A fitted model's guesses for known or invented materials

According to ML-r²SCAN, the (110) surface of cubic GeSbTe [P2<sub>1</sub>3] has a surface formation energy of 0.2 J/m^2.
At the ML model of the study of a defect (r²SCAN+rVV10, against HSE06's band edges) level, a vanadium atom occupying a Cd lattice site in orthorhombic Cs<sub>4</sub>MgCd<sub>5</sub>Te<sub>8</sub> [I222] (remark: further charges may be stable) shows a defect formation energy E<sub>f</sub> (E<sub>F</sub> at midgap, most favorable chemical potentials) of 0.9 eV.
According to an ML model of a dielectric-dependent hybrid with spin–orbit coupling, Sr0.5Pb0.5SnO3/LaScO3 on Ba0.5Ca0.5Sn0.75Ti0.25O3(001) (remark: this method failed a lab check) has an electron barrier from Sr<sub>0.5</sub>Pb<sub>0.5</sub>SnO<sub>3</sub> into LaScO<sub>3</sub> of 2.4 eV.
At the ML-r²SCAN level, monoclinic Rh<sub>2</sub>Ru<sub>9</sub> [Pc] shows an intraband plasma frequency of 6.4 eV.
According to ML-r²SCAN+rVV10 with HSE06 band edges, a Sc<sub>Cd</sub> center in tetragonal BeCdSn<sub>2</sub>As<sub>4</sub> [I-4] (growth conditions giving the lowest defect formation energy) (remark: further charges may be stable) has a defect formation enthalpy with the Fermi energy at midgap of 1.4 eV.
At the ML-r²SCAN level, the (010) surface of monoclinic Ag<sub>2</sub>CdTeS<sub>4</sub> [Cc] (from the bulk band edges) shows an ionization potential (IP) of 5.8 eV.
According to ML-r²SCAN with HSE06 band edges, a Nb<sub>i</sub> center in triclinic SbNbO<sub>4</sub> [P-1] (remark: further charges may be stable) has a (0/-1) CTL above the VBM of 2.8 eV.
According to ML-r²SCAN+rVV10, orthorhombic Cd<sub>2</sub>BiSb [P2<sub>1</sub>2<sub>1</sub>2<sub>1</sub>] has a ΔE<sub>f</sub> of 0.0 eV per atom.
According to ML-r²SCAN, the (11-20) surface of rhombohedral Ir<sub>8</sub>AlSi<sub>4</sub> [R-3m] has a vacuum work function of 5.0 eV.
At the ML-r²SCAN level, orthorhombic Ca<sub>5</sub>MgTi<sub>2</sub>Ge<sub>2</sub>O<sub>14</sub> [Fmm2] (remark: without LO-TO splitting) shows a highest phonon wavenumber at q = 0 (without LO–TO splitting) of 841 cm⁻¹.
At the ML-r²SCAN+D3 level, a-Ge<sub>0.08</sub>Si<sub>0.14</sub>Te<sub>0.52</sub>Se<sub>0.26</sub> (remark: a learned potential made the glass) shows a ΔE<sub>f</sub> of -0.1 eV per atom.
At the ML-r²SCAN+rVV10 level, a-La<sub>0.17</sub>W<sub>0.04</sub>Te<sub>0.79</sub> (remark: a learned potential made the glass) shows a density ρ of 5.8 g/cm^3.
According to ML-r²SCAN with HSE06 band edges, the zinc oxide (10-10)/TiPdGe interface (remark: this method failed a lab check) has an n-type barrier height of -0.2 eV.
According to ML-r²SCAN+U+rVV10, trigonal CsCaUBr<sub>6</sub> [P-31c] has an electron effective mass of 8 m_0.
At the ML-HSE level, tetragonal PdRh<sub>7</sub>Ge<sub>2</sub>Bi<sub>2</sub> [I4/mmm] shows an estimated band gap E<sub>g</sub> of 0.0 eV.
At the ML-r²SCAN level, the (001) surface of Li2Be4GeP2 [I4/mmm] shows an ionization potential (IP) of 2.7 eV.